{"formula": "Al8Y3La", "sg": "R3m", "xc": "ML-r2SCAN", "C12 [GPa]": 38}